Estimates for ideal, clean interfaces

* WSe2 (0001) with a Mo (100) overlayer: ML-estimated r2SCAN+rVV10 (remark: this method failed a lab check: work of separation) work of separation 1.34 J/m²